Surrogate-model predictions

Q: What does ML-estimated r²SCAN+rVV10 give for TiH₂(101) [I4/mmm] covered by PrCd(110) [Pm-3m]?
A: The work of separation is 1.66 J/m².

Q: What does ML-estimated r²SCAN+rVV10 give for AlGaN₂(010) [Pmc2₁] [wurtzite (10-10)] covered by Ti₂GaN(10-11) [P6₃/mmc] (remark: this method failed a lab check: work of separation)?
A: The work of separation is 2.23 J/m².

Q: What does ML-estimated r²SCAN+rVV10 give for Im-3m Li(110) on Im-3m W(110)?
A: The work of separation is 2.38 J/m².

Q: What does ML-estimated r²SCAN+rVV10 give for PtCoO₂(01-12) [R-3m] covered by Ir₂P(111) [Fm-3m]?
A: The work of separation is 2.28 J/m².